ML-r²SCAN+rVV10 predicts that As3PC12N20F8 (space group R3m) has a modulus of elasticity in shear of 6.1 GPa.